| Crystal | Symmetry | Theory | Elastic shear modulus [GPa] |
|---|---|---|---|
| Ca2InNbO6 | C2/m | ML-r2SCAN | 75 |